an ML model of the study of adsorption in HSE06 (starting from r2SCAN's structures) predicts that the (0001) surface of ReN in P-6m2 has a HSE06 ΔE_ads(H) of -0.9 eV.